| Formula | Space group | Method | Maximum plasma frequency [eV] |
|---|---|---|---|
| Tl2Cd3O8 | C2/m | ML-r2SCAN+U | 0.97 |